Estimates for ideal, clean interfaces

{"compound": "Cmcm VB(111) on Pm-3m ThTe(100)", "method": "ML-estimated r2SCAN+rVV10", "W_sep [J/m²]": 3.67}
{"compound": "Pm-3n Nb3Au(110) on I23 Bi12GeO20(110)", "method": "ML-estimated r2SCAN+rVV10", "remark": "this method failed a lab check: work of separation", "W_sep [J/m²]": 3.41}
{"compound": "R-3 MgPdF6(01-12) deposited on Pnma LaYO3(001)", "method": "ML-estimated r2SCAN+rVV10", "W_sep [J/m²]": 1.55}
{"compound": "N-ended MoN(11−20) (δ-MoN structure)–Sc(0001) interface", "method": "ML-estimated r2SCAN+rVV10", "remark": "this method has passed no lab check, and failed one on pairs that react", "W_sep [J/m²]": 5.61}
{"compound": "Fm-3m Th(110) deposited on Pnma CaH2(001)", "method": "ML-estimated r2SCAN+rVV10", "remark": "this method failed a lab check: work of separation", "W_sep [J/m²]": 1.17}
{"compound": "F-43m Li2AgSb(100) on F-43m ScPtSb(100)", "method": "ML-estimated r2SCAN+rVV10", "W_sep [J/m²]": 1.77}
{"compound": "Im-3m W(111) deposited on Pm-3m HfRu(111)", "method": "ML-estimated r2SCAN+rVV10", "W_sep [J/m²]": 6.97}
{"compound": "I-4 Zr3Te(110) deposited on P-43m Cu3NbS4(110)", "method": "ML-estimated r2SCAN+rVV10", "remark": "this method failed a lab check: work of separation", "W_sep [J/m²]": 2.89}
{"compound": "Ce(111) on NbB(010) (CrB structure)", "method": "ML-estimated r2SCAN+rVV10", "remark": "this method has passed no lab check, and failed one on pairs that react", "W_sep [J/m²]": 3.42}
{"compound": "P2_1/c Co2Al9(001) deposited on I-4 ZnIn2Te4(100)", "method": "ML-estimated r2SCAN+rVV10", "remark": "this method failed a lab check: work of separation", "W_sep [J/m²]": 1.01}
{"compound": "Pt3Sn(111) on V-ended V3Si(111) (A15 structure)", "method": "ML-estimated r2SCAN+rVV10", "remark": "this method has passed no lab check, and failed one on pairs that react", "W_sep [J/m²]": 4.24}
{"compound": "Mg-ended KMgF3(001) (cubic perovskite structure)–Be(0001) interface", "method": "ML-estimated r2SCAN+rVV10", "remark": "this method failed a lab check: a work of adhesion's change between two substrates", "W_sep [J/m²]": 0.37}
{"compound": "Cmcm ZrTe5(021) deposited on Cmcm ScSi(001)", "method": "ML-estimated r2SCAN+rVV10", "W_sep [J/m²]": 1.41}
{"compound": "YPO4(100) (zircon structure)–Rh(111) interface", "method": "ML-estimated r2SCAN+rVV10", "remark": "this method failed a lab check: a work of adhesion's change between two substrates", "W_sep [J/m²]": 0.9}
{"compound": "Fm-3m LaSe(100) deposited on P6_3/mmc Sm(0001)", "method": "ML-estimated r2SCAN+rVV10", "W_sep [J/m²]": 1.34}
{"compound": "Cmc2_1 HfGeTe4(010) deposited on Pm-3m TlBr(110)", "method": "ML-estimated r2SCAN+rVV10", "W_sep [J/m²]": 0.25}
{"compound": "Fm-3m NdTe(100) deposited on Fm-3m LaSb(100)", "method": "ML-estimated r2SCAN+rVV10", "W_sep [J/m²]": 1.41}
{"compound": "F-43m BN(110) deposited on P4_2/mmc PtS(101)", "method": "ML-estimated r2SCAN+rVV10", "W_sep [J/m²]": 0.7}
{"compound": "Pnna BiNbO4(010) deposited on C2/c SnNb2O6(100)", "method": "ML-estimated r2SCAN+rVV10", "W_sep [J/m²]": 1.37}
{"compound": "P4/mmm TiAlN2(001) [rock salt (100)] on P63mc InN(10-10)", "method": "ML-estimated r2SCAN+rVV10", "remark": "this method failed a lab check: work of separation", "W_sep [J/m²]": 2.5}
{"compound": "P4_2/mnm IrO2(110) deposited on Pm-3m YPd3(100)", "method": "ML-estimated r2SCAN+rVV10", "W_sep [J/m²]": 3.71}
{"compound": "Fm-3m PbS(110) deposited on P6_3/mmc InGaO3(0001)", "method": "ML-estimated r2SCAN+rVV10", "W_sep [J/m²]": 0.57}
{"compound": "Fm-3m TaC(100) deposited on Fm-3m LiF(100)", "method": "ML-estimated r2SCAN+rVV10", "remark": "this method failed a lab check: work of separation", "W_sep [J/m²]": 0.38}
{"compound": "Fm-3m Cu(100) deposited on Cmc2_1 WP2(010)", "method": "ML-estimated r2SCAN+rVV10", "W_sep [J/m²]": 2.27}